1. tetragonal HoHf₂Ga₄ (space group I4/mmm, No. 139): ML-r2SCAN smallest intraband plasma frequency 3.65 eV
2. monoclinic Zr₇TiMn₂₈V₇Tc₄W (space group C2/m, No. 12): ML-r2SCAN smallest intraband plasma frequency 1.23 eV
3. orthorhombic La₃Fe₂In₉ (space group Immm, No. 71): ML-r2SCAN smallest intraband plasma frequency 1.77 eV
4. tetragonal La₂ScRh₃As₄ (space group P4̄m2, No. 115): ML-r2SCAN smallest intraband plasma frequency 1.72 eV